Estimated by a model fitted to DFT

{"compound": "3C-SiC", "system": "Ba substituting Si and migrating via a Si vacancy in the +2 charge state", "method": "estimated r2SCAN", "migration energy [eV]": 5.21}
{"compound": "SiO2", "space_group": "P3221", "system": "Cu_int(+2), α-quartz", "method": "ML-predicted r2SCAN", "energy barrier for diffusion (excluding formation) [eV]": 0.14}
{"compound": "rutile TiO2", "system": "interstitial Pd atom carrying total charge +4", "method": "ML-r2SCAN", "migration enthalpy [eV]": 1.36}
{"compound": "wurtzite GaN", "system": "interstitially diffusing Au in the -1 charge state", "method": "ML-predicted r2SCAN", "kinetic barrier to long-range diffusion [eV]": 0.86}